{"compound": "crystalline BiN–amorphous Al2O3 interface", "method": "ML-r²SCAN", "remark": "a learned potential made the glass; this method failed a lab check", "effective gate work function φ_m,eff [eV]": 4.1}
{"compound": "orthorhombic GaAsSe (110)", "space_group": "Pnma", "method": "an ML model of the study of adsorption in HSE06+D4 (starting from r²SCAN's structures)", "HSE06-D4 adsorption energy of H2O [eV]": -0.7}
{"compound": "triclinic K2ZrZn2GeS6", "space_group": "P1", "method": "ML-HSE06+D3", "predicted E_gap [eV]": 2.0}
{"compound": "crystalline Nb3BeC4–amorphous HfSiO4 interface, with 4.5 O/nm² at the interface", "method": "ML-r²SCAN", "remark": "a learned potential made the glass; this method failed a lab check", "effective gate work function φ_m,eff [eV]": 4.2}
{"compound": "Re(0001) on HfO2(210) (polar orthorhombic hafnia structure)", "method": "ML-r²SCAN+rVV10 with HSE06 band edges", "n-type SBH [eV]": 2.5}
{"compound": "amorphous S0.43Ge0.28As0.23Si0.06", "method": "ML-r²SCAN+D3", "remark": "a learned potential made the glass", "predicted E_g excluding tail states [eV]": 1.7}
{"compound": "tetragonal LiCuIn2S4", "space_group": "I-4", "method": "ML-HSE06+D3", "formation enthalpy [eV/atom]": -0.8}
{"compound": "VMo6", "space_group": "R-3m", "method": "ML-r²SCAN", "G-modulus [GPa]": 120}
{"compound": "amorphous Se0.55Sb0.21Si0.14S0.1", "method": "ML-r²SCAN+D3", "remark": "a learned potential made the glass", "formation energy per atom (ΔE_f) [eV/atom]": -0.3}
{"compound": "amorphous Ge0.46B0.32Si0.22O1.84", "method": "ML-r²SCAN with HSE06's shift", "remark": "a learned potential made the glass; this method failed a lab check", "predicted E_g (Tauc) [eV]": 5.7}
{"compound": "amorphous Zn45Ba29Si17Sn9 oxide", "method": "ML-r²SCAN", "remark": "a learned potential made the glass", "static dielectric constant": 12}
{"compound": "cubic NiRhZn2", "space_group": "Fm-3m", "method": "ML-r²SCAN", "formation enthalpy [eV/atom]": -0.4}